Surrogate-model predictions

When Br migration by the vacancy mechanism in Al2O3 [C2/m] (θ-phase, on O's site, paired with a vacancy of O, charge +3) is calculated with ML-r2SCAN, the hopping barrier for long-range diffusion is 2.37 eV.

When a vacancy of W next to interstitial Cu in 2H-WSe2 [P63/mmc] is calculated with surrogate HSE06, the equilibrium binding energy at the conduction band's bottom is 1.67 eV.